SrCa$_{2}$ZnN [P4/mmm] by ML-r2SCAN+rVV10 -> resistivity × MFP, worst axis 45.6 ×10⁻¹⁶ Ω m²
Mg$_{3}$TcH$_{6}$ [Pnnm] by ML-r²SCAN -> resistivity–mean free path product along the best axis 32.9 ×10⁻¹⁶ Ω m²
LaBiCu$_{2}$Te$_{2}$C$_{2}$ [P4mm] by ML-r²SCAN -> stiffness matrix element C$_{12}$ 38 GPa
Cmcm hafnium digermanide (010) on P4/nmm lanthanum copper oxyselenide (102) by ML-r2SCAN+rVV10 with HSE06 band edges (remark: this method failed a lab check) -> Schottky barrier to the valence band 1.34 eV
Au$_{2}$MnGe [Pmma] by ML-r²SCAN -> volume 17.9 Å3/atom
Ag$_{2}$MgSnS$_{4}$ [I$\bar{4}$2m] by ML-r²SCAN -> Debye temperature 217 K
Al5InSn2N5 [P63/mmc] by ML-r²SCAN -> α$_{s}$ (opaque sample) 49.8 %
Ca$_{2}$Rh$_{2}$Ag [Immm] by ML-r²SCAN -> transverse elastic wave velocity v$_{t}$ 2.23 km s⁻¹